Estimates, from a fitted model

Columns: ML-estimated band gap [electronvolts]; ML-estimated thermal conductivity [W/(m K)]; ML-estimated dielectric constant; ML-estimated melting point [K]
Al$_2$GePbSe$_6$ = 2.03 0.71 17.6 1100
Mo$_{0.92}$W$_{0.08}$S$_2$ = 1.92 74 12.3 1500
DyLaTe$_3$ = 0.76 0.93 20.1 1800
In$_9$AgTe$_{13.97}$Au$_{0.03}$ = 0.74 0.95 14.7 980
orthorhombic bismuth selenide chloride (BiSeCl) (Pnma, orthorhombic) = 1.56 0.92 38.4 800
AlNa$_2$H$_2$OF$_5$ = 8.74 1.75 5.7 760
Lu$_2$Ba$_3$O$_5$I$_2$ = 4.54 1.76 14.1 1800
Pb$_2$Li$_5$O$_6$ = 2.61 3.00 14.3 1300
RbTbTe2S9Ga6 = 2.56 1.08 9.9 1200
Zn$_{1.9}$La$_{0.1}$O = 1.76 2.12 16.9 1300
monoclinic NdTa$_{3.5}$P$_{1.5}$O$_{14}$ (P2$_1$/c, monoclinic) = 4.25 1.90 21.7 1800
Zn$_{0.95}$Cd$_{0.05}$S = 3.52 9.4 8.4 1800
Cu$_{0.98}$O$_{0.02}$I = 2.95 1.28 6.6 860
Ta$_3$Y$_6$LaBa$_6$S$_{24}$ = 1.86 0.78 21.5 1700
SrNa$_2$SiS$_4$ = 4.33 1.53 10.3 1400
CrI$_3$O$_9$ = 2.32 1.78 10.4 860
Pd$_{0.85}$Cu$_{0.15}$Br$_2$ = 1.51 1.65 6.8 610
Re$_6$Tl$_2$S$_{11}$ = 1.22 3.63 18.0 1300
ZrSn0.92Pb0.08S3 = 1.31 1.32 26.9 1300
CuGa$_{0.68}$Cr$_{0.32}$O$_2$ = 2.75 3.94 9.5 1700
tetragonal Cu$_{1.9458}$Cs$_{0.1242}$Zn$_{1.06}$Ge$_{0.86}$Si$_{0.1}$Se$_4$ (I$\bar{4}$, tetragonal) = 1.52 1.89 11.5 1100
Fe$_{2.97}$Bi$_{2.03}$S$_7$ = 0.53 1.79 28.6 1200
monoclinic Zn$_3$K$_2$Te$_4$ (P2/c, monoclinic) = 2.50 0.96 10.6 1100
Ca6NiS12Y2Zr = 1.88 1.35 15.6 1700
La$_5$Sb$_6$B$_3$O$_{27}$ = 4.00 2.95 12.9 1700
Sr$_3$MgPt$_{0.98}$Ir$_{0.02}$O$_6$ = 2.65 2.45 10.9 2000
Li1.5K0.5B4O7 = 6.49 2.67 5.7 1000
LiHoO$_2$ = 6.10 4.90 12.8 2200
Rb$_3$AsSe$_3$ = 2.28 0.67 7.4 850
Mg$_{0.1}$Zn$_{0.9}$In$_2$S$_4$ = 2.74 3.09 12.6 1300
triclinic IrPdN$_9$H$_{15}$O$_{11}$ (P$\bar{1}$, triclinic) = 2.27 2.17 4.72 430
Cu$_{0.1}$Ag$_{0.9}$Cl = 2.96 0.400 9.9 660